Surrogate-model predictions

TiAl-terminated Ti$_{3}$AlC(111) with a Pb(001) overlayer
functional: ML-predicted r2SCAN+rVV10
remark: this method has passed no lab check, and failed one on pairs that react
work of separation: 1.98 J/m²